Neither calculated nor measured, every value below is a machine-learned model's estimate of what the named method would find. Some random noise has been added.

The ML-predicted HSE06 binding energy (neutral pair relative to its separate neutral parts, positive if bound) for a pair of adjacent defects in SrTiO3 comprising the Pt-on-Sr substitution and one Mo atom in place of a host Ti atom is 2.54 eV.
We consider Zr substituting for Ge in the first coordination shell of interstitial H in SiGe, ordered as zinc blende (the real alloy is random), for which the ML-predicted HSE06 pair binding strength (energy by which the neutral pair lies below its separate neutral constituents) is about 1.4 eV.
Entry for B substituting for Si sitting between the amorphous Al0.9Mg0.1O1.45 film and the SiGe(001) surface (remark: an idealized interface; a learned potential made the glass): ML-predicted r2SCAN segregation energy per atom (most stable interface position minus a position inside the semiconductor) = -0.5 eV.
In the case of Pd(001) deposited over H at 1/3 monolayer coverage on C-ended WC(0001) (tungsten carbide structure) (remark: this method has passed no lab check, and failed one on pairs that react), the relaxed adhesion energy (work per area to split the interface, minimized over which surface keeps the impurity) from ML-predicted r2SCAN+rVV10 is about 3.55 J/m².
We report the ML-predicted r2SCAN interfacial segregation energy for an interface between W (bcc) and Ge(110) containing the Si-on-Ge substitution (remark: an idealized interface) as -0.4 eV.
In the ML-predicted r2SCAN description of Sb substituting for Si at the junction of Sc3Si5 (AlB2 type with ordered vacancies) and SiGe(110) (remark: an idealized interface), the dopant segregation energy (positive if the dopant prefers the semiconductor interior to every interface site) is -1.40 eV.
